Machine-learning estimates, not calculations

1. monoclinic HfO2, Mo on the Hf sublattice next to substitutional Zr on the Hf site: ML-predicted HSE06 binding energy with pair and constituents neutral -0.01 eV
2. 4H-SiC, Te atom occupying a Si site beside an Al atom occupying a Si site: estimated HSE06 binding energy (positive if they attract) (Al_Si(-1) + Te_Si(+2) → Al_Si–Te_Si(+1)) 0.89 eV
3. w-aluminum nitride, Zr incorporated on the Al sublattice neighboring the vanadium interstitial: estimated HSE E$_{bind}$ (neutral pair from neutral constituents, positive = bound) 1.43 eV
4. α-Al2O3, Hf_Al-Li_Al pair: ML-estimated HSE06 binding energy of the complex formed via Hf_Al(0) + Li_Al(-2) → Hf_Al–Li_Al(-2) 0.38 eV
5. HfZrO4 (Pc), Ca_Hf-Ti_Hf pair, an ordered alloy: ML-estimated HSE06 (remark: shallow levels aren't counted) transition level above valence band (0/-2) 1.23 eV
6. alpha-quartz SiO2, 1NN complex of a single Cu interstitial with Ag at a site normally held by Si: ML-predicted HSE06 binding energy (positive if they attract) (Ag_Si(-3) + Cu_i(+1) → Ag_Si–Cu_i(-2)) 3.35 eV
7. ZrSiO4 (I41/amd), hafnium on the silicon site next to a hydrogen interstitial: estimated HSE06 binding energy for E_F pinned at the valence band's top 0.01 eV
8. wurtzite GaN, S on N's site next to Ta on Ga's site: ML-estimated HSE06 binding energy with pair and constituents neutral 0.35 eV
9. beta-Si3N4 (P63/m), Hf on Si's site next to interstitial vanadium (V, which isn't a vacancy): ML-HSE06 binding energy (Hf_Si¹⁻ + vanadium_i¹⁻ → (Hf_Si–vanadium_i)²⁻, positive if bound) 1.15 eV
10. ZB GaAs, N_As-Cu_i pair: ML-estimated HSE06 binding energy with the Fermi level at the valence band's top 0.19 eV
11. ZrO2 (P42/nmc), Al migration by the interstitial mechanism, tetragonal, charge +3: estimated r2SCAN diffusion barrier 2.19 eV
12. BN (F-43m), magnesium atom occupying a boron site next to tantalum substituting for boron: estimated HSE06 complex binding energy for total charge +1 1.65 eV
13. A-La2O3, F on O's site next to Se on O's site: ML-estimated HSE06 energy released by the reaction F_O(+1) + Se_O(+6) → F_O–Se_O(+7) -0.58 eV
14. zinc-blende GaP (F-43m), Na_Ga-V_P complex: ML-HSE06 binding energy in the neutral charge state 3.12 eV
15. LaAlO3 (R-3c), mobile interstitial Sn [+2], rhombohedral: ML-predicted r2SCAN migration barrier 1.53 eV
16. diamond, Sb(C) diffusing via V(C) in charge state +1: ML-predicted r2SCAN migration enthalpy 10.5 eV